# Neural-network predictions for materials that may not exist (not calculations)

C<sub>6</sub>H<sub>13</sub>NO<sub>3</sub> (P-1)
functional: ML-DFT (r2SCAN)
r2SCAN-calculated ε<sub>inf</sub>: 2.37

ScNi/amorphous SiO<sub>2</sub> interface
functional: ML-DFT (r2SCAN)
remark: a learned potential made the glass
work of separation W<sub>sep</sub> without relaxation: 2.41 J/m2